Estimates for ideal, clean interfaces

ML-r²SCAN+rVV10 run on Ca (001) coating on MoN (0001) (remark: this method has passed no lab check, and failed one on pairs that react) finished: work of separation = 3.02 J/m2
ML-r²SCAN+rVV10 run on Sc5Si3 (0001) (P6_3/mcm)/ScPt3 (100) (Pm-3m) finished: work of separation = 4.06 J/m2
ML-r²SCAN+rVV10 run on I4/m Ti5Se4(100) on Pm-3m ZrRh3(110) finished: work of separation = 2.59 J/m2
ML-r²SCAN+rVV10 run on I4/mmm La2BiO2(103) on P63/mmc Os(0001) finished: work of separation = 2.15 J/m2
ML-r²SCAN+rVV10 run on ZnCl2 (100) (Pna2_1)/Rb2PtS2 (011) (Immm) finished: work of separation = 0.75 J/m2
ML-r²SCAN+rVV10 run on Cu (001) coating on brookite-type TiO2 (110) (remark: this method failed a lab check: a work of adhesion's change between two substrates) finished: work of separation = 0.92 J/m2
ML-r²SCAN+rVV10 run on MgAu (111) (Pm-3m)/CoPt (101) (P4/mmm) finished: work of separation = 2.65 J/m2
ML-r²SCAN+rVV10 run on Sr(111) on B-ended NbB2(0001) (aluminium diboride structure) (remark: this method has passed no lab check, and failed one on pairs that react) finished: work of separation = 2.82 J/m2
ML-r²SCAN+rVV10 run on R-3m PtCoO2(01-12) on Pm-3m LiTl(110) finished: work of separation = 2.25 J/m2
ML-r²SCAN+rVV10 run on YCu5 (10-10) (P6/mmm)/SmSF (001) (P4/nmm) (remark: this method failed a lab check: work of separation) finished: work of separation = 1.77 J/m2
ML-r²SCAN+rVV10 run on Pt (001) coating on CeO2 (111) (remark: this method failed a lab check: a work of adhesion's change between two substrates) finished: work of separation = 1.54 J/m2
ML-r²SCAN+rVV10 run on Pm-3m MgAu(111) on Cmcm CaAg(010) finished: work of separation = 1.84 J/m2
ML-r²SCAN+rVV10 run on TiAlN2 (001) (P4/mmm) [rock salt (100)]/FeSi (100) (P2_13) (remark: this method failed a lab check: work of separation) finished: work of separation = 3.82 J/m2
ML-r²SCAN+rVV10 run on Ag3Sn (100) (Pmmn)/Ta2Si (101) (I4/mcm) finished: work of separation = 2.57 J/m2
ML-r²SCAN+rVV10 run on Co (0001) coating on TaSi2 (0001) (remark: this method has passed no lab check, and failed one on pairs that react) finished: work of separation = 4.45 J/m2
ML-r²SCAN+rVV10 run on Mo5Si3 (110) (I4/mcm)/MgV2O6 (001) (C2/m) (remark: this method failed a lab check: work of separation) finished: work of separation = 1.79 J/m2
ML-r²SCAN+rVV10 run on HoHg (111) (Pm-3m)/CaMg2As2 (10-11) (P-3m1) (remark: this method failed a lab check: work of separation) finished: work of separation = 1.38 J/m2
ML-r²SCAN+rVV10 run on AlB2 (0001) (P6/mmm)/CaWO4 (001) (I4_1/a) (remark: this method failed a lab check: work of separation) finished: work of separation = 0.99 J/m2
ML-r²SCAN+rVV10 run on LiZn (100) (Fd-3m)/PtGeSe (010) (Pca2_1) (remark: this method failed a lab check: work of separation) finished: work of separation = 1.62 J/m2
ML-r²SCAN+rVV10 run on Sr2Nb5O9 (001) (P4/mmm)/Fe2B (101) (I4/mcm) finished: work of separation = 2.13 J/m2
ML-r²SCAN+rVV10 run on P63/mmc Ti3Al(20-21) on Im-3m Ta(110) finished: work of separation = 4.24 J/m2
ML-r²SCAN+rVV10 run on TiB2 (10-11) (P6/mmm)/PdAs2 (110) (Pa-3) finished: work of separation = 2.33 J/m2
ML-r²SCAN+rVV10 run on Ta2B (101) (I4/mcm)/SiO2 (101) (I-42d) (remark: this method failed a lab check: work of separation) finished: work of separation = 2.9 J/m2
ML-r²SCAN+rVV10 run on CuAu (101) (P4/mmm)/BiVO4 (010) (Pbcn) (remark: this method failed a lab check: work of separation) finished: work of separation = 0.78 J/m2
ML-r²SCAN+rVV10 run on LaPb3 (100) (Pm-3m)/PbTiO3 (100) (Pm-3m) (remark: this method failed a lab check: work of separation) finished: work of separation = 1.4 J/m2
ML-r²SCAN+rVV10 run on LaRu2 (110) (Fd-3m)/Pt3Si (10-1) (C2/m) finished: work of separation = 4.09 J/m2
ML-r²SCAN+rVV10 run on In (110) (I4/mmm)/LiTl (111) (Pm-3m) finished: work of separation = 1.17 J/m2
ML-r²SCAN+rVV10 run on Mo5Ge3 (110) (I4/mcm)/NdSb (100) (Fm-3m) finished: work of separation = 1.94 J/m2
ML-r²SCAN+rVV10 run on ScSe (100) (Fm-3m)/Ir3Si (101) (I4/mcm) finished: work of separation = 2.86 J/m2
ML-r²SCAN+rVV10 run on Cmcm CaTi2O4(021) on Cmcm CaAg(001) finished: work of separation = 2.08 J/m2
ML-r²SCAN+rVV10 run on Co (100) (Fm-3m)/KPrS2 (10-14) (R-3m) (remark: this method failed a lab check: work of separation) finished: work of separation = 1.24 J/m2
ML-r²SCAN+rVV10 run on HfN (100) (Fm-3m)/CuPN2 (101) (I-42d) (remark: this method failed a lab check: work of separation) finished: work of separation = 2.69 J/m2